# A fitted model's guesses for known or invented materials

amorphous Cu41Al36Y23 oxide by ML-r²SCAN+rVV10 (remark: a learned potential made the glass) -> average number of nearest neighbors per cation 4.92